Surrogate-model predictions for materials that may not exist:

[ML-r2SCAN] ErAl3(BO3)4 (P-1), at 300 K: frequency below which phonons contribute 50% of κL = 98 cm^-1
[ML-r2SCAN] Si2Ge3P5Au20 (Cmme): elastic modulus c66 = 22.9 GPa